Estimates, from a fitted model

Columns: ML-estimated enthalpy of formation [eV/atom]; ML-estimated melting point [K]; ML-estimated Debye characteristic temperature [K]
BCuNS -0.34 1083 400
LiAlH2CO5 -2.07 846 550
Na4Sc2Te4O11 -2.03 1196 320
ordered Al0.5In1.5O3 -2.28 2114 490
cesium tetrahydroaluminate -0.31 519 190
ordered LuTe2.5S6.5 -0.52 844 180
cadmium monofluoride (F-43m, cubic) -1.74 874 220
Cu5Pb3 0.08 824 200
AgYb2 -0.25 884 140
CrO6Sn2 -2.00 1842 540
CsNa9Y3Cl19 -2.34 871 230
thulium bromide -2.16 1174 140
EuBr3 -2.03 879 150
Cd2Hf7O16 -3.44 2307 420
Li3Bi5S9 -0.63 1014 220
rubidium tetrachloroplatinate(II) -1.58 777 150
Au2Fe 0.03 1341 210
Pd4Si3 -0.61 1344 320
CePt2 -1.05 2130 220
C6CePr6SiTe3 -0.89 1992 270
Cr4Cu2NiMoS12 -0.76 1271 350
As8I7 -0.10 503 130
ErGaO3 -3.14 2126 490
BaCo2 0.14 1094 170